Estimates, from a fitted model

For each compound: ML-estimated lattice constant a [Å]; ML-estimated melting point T_m [K]; ML-estimated hardness [GPa]; ML-estimated bulk modulus [GPa]; ML-estimated shear modulus [gigapascals]
YbLa3Al12 [Pm-3m] 5.50, 1545, 3.41, 73, 48.6
Gd3 Ni4 [R-3] 10.6, 1201, 3.39, 80, 27.9
Sm0.4Ce0.6Fe4P12 [Im-3] 8.0, 1573, 11.6, 150, 119
MgFe1.48Rh0.52O4 [Fd-3m] 8.9, 1820, 10.4, 170, 66
F3 H4 N1 Ni1 [Pm-3m] 5.05, 675, 2.15, 36, 25.0
Ga5 Gd1 Pd1 [P4/mmm] 4.30, 1172, 3.73, 90, 43.0
MnCoF6 [R-3] 4.98, 897, 4.01, 26, 32.4
Cd3 Zn1 [P-3c1] 3.82, 556, 0.50, 49, 24.0
MgSnRh2 [Fm-3m] 5.90, 1831, 5.7, 160, 71
Ge1 La2 Rh1 Te2 [P6_3/mmc] 5.50, 1614, 2.92, 69, 29.1
Bi1 Ir1 Y1 [F-43m] 7.4, 1804, 4.17, 120, 48.3
TlNi5As [P4/mmm] 3.81, 1204, 3.22, 140, 56
Zr0.064Ti0.736Al0.926Fe0.274 [P4/mmm] 4.29, 1600, 6.1, 120, 71
Dy4 O9 Sr3 [R3] 6.6, 2452, 6.7, 120, 59
Cs2 F6 Mo1 [Fm-3m] 7.9, 904, 2.06, 19, 9.7
In1 K3 O2 [P4_12_12] 6.9, 907, 1.58, 26, 12.2